Learned estimates of DFT results (not simulated directly).

[ML-DFT (r2SCAN)] Zr2PtTi (#38): modulus of rigidity = 40.7 GPa